1. Rb4Ru2OCl10 (P42nm): ML-HSE06 estimated energy band gap 1.85 eV
2. BaLu2Se4 (Pnma): ML-GW (G0W0@r2SCAN) estimated energy band gap 2.77 eV
3. Y5PoGe32As4Se32 (R-3m): ML-HSE06 estimated energy band gap 0.00 eV
4. ZrMo6O20 (P-1): ML-HSE06 estimated energy band gap 3.16 eV
5. Pr2MoO6 (P42/mnm): ML-DD-RSH-CAM with spin-orbit coupling (remark: 4f levels left out) estimated energy band gap 4.24 eV
6. K4InHfTi2SbO12 (P3m1): ML-G0W0 with spin-orbit coupling estimated energy band gap 4.78 eV
7. TiRuAl2 (F-43m): ML-HSE06 estimated energy band gap 0.73 eV
8. CaNd2ZrN4 (Fmm2): ML-HSE06 (remark: 4f levels left out) estimated energy band gap 1.39 eV